Output of a DFT surrogate for materials that may not exist (not first-principles results)

Zr2Pd2GaBi (110) surface in I-42d, No. 122 by ML-r2SCAN → adsorption energy of O by r2SCAN -2.24 eV
double-layer Sb2Te2S by ML-r²SCAN+rVV10 (remark: this method failed a lab check) → work of separation 0.308 J/m²
a-Se50Si29Ge16S5 by ML-r²SCAN+rVV10 (remark: a learned potential made the glass) → Young's modulus 22.5 GPa
CaZrTeO6 in P21/c, No. 14 by ML-r2SCAN → shear modulus 60 GPa
Hf2Zr3Sn3O16 in Immm by ML-HSE06 → static dielectric constant 19.5
CsRb3Ag2As2 in Cmcm, No. 63 by ML-r²SCAN and r²SCAN+rVV10 → static dielectric constant 10.8
Bi2Si4O11 in P42/m, No. 84 by ML-HSE06 → electronic permittivity 2.90
BaNiO2 in Cmcm, No. 63, chlorine dopant on an oxygen site by ML-r²SCAN with HSE06 band edges (remark: further charges may be stable) → transition level above valence band (0/-1) 2.13 eV
Ca5U2Ga (201) surface in C2/m, No. 12 by ML-r2SCAN → work function 2.82 eV
Li2BeCl4 in I-42d, (110) surface, from the bulk band edges by ML-HSE06 → ionization energy 9.08 eV
Sm3ScO6 in Cmc21, No. 36, at 300 kelvin by ML-r2SCAN → isotopically pure lattice thermal conductivity 4.3 W/(m K)
CsAg2AlF6 in R-3, No. 148 by ML-HSE06 → predicted band gap 4.57 eV
a-Al0.46Si0.43Ti0.11O1.59N0.12 by an ML model of a learned potential → density 2.66 g/cm³
a-Ta0.7Y0.3O2.2/ML MoS2 gate stack by ML-r²SCAN with hybrid band edges (remark: a learned potential made the glass; this method failed a lab check) → electron barrier 1.67 eV
W66Si19Cu8Zr7 amorphous alloy by ML-r2SCAN (remark: a learned potential made the glass; the modulus is about 15% above a fully relaxed glass's) → Young's modulus 205 GPa
Y2HfSe4 in P-3m1, No. 164 by ML-r²SCAN+rVV10 → formation energy -1.82 eV per atom
Sc2GeS5 in P63/mmc, No. 194 by ML-HSE06 → electronic permittivity 5.71
amorphous Ge36Si8Te56 by an ML model of a learned potential → density 5.11 g/cm³
NbZn13 (101) surface in C2/m, No. 12 by ML-r2SCAN → work function 4.30 eV
PtBi on CdZnTe2(001) by ML-r2SCAN → interface energy 0.53 J/m²
K6CdSnHg2Ge2S12 in I-42m, No. 121, aluminum dopant on a germanium site by ML-HSE06 (remark: further charges may be stable) → transition level above valence band (0/-1) 0.61 eV
C14H13N3O4Mo2 in P-1, No. 2 by ML-r²SCAN+rVV10 → electron effective mass 8.5 electron masses
Na2ZrO3 in C2/c, neutral O vacancy, O-rich by ML-r2SCAN → formation energy 6.85 eV
Te3H12C27SBr2N6 in R-3m, No. 166 by ML-r²SCAN+rVV10 → plasma frequency 0.92 eV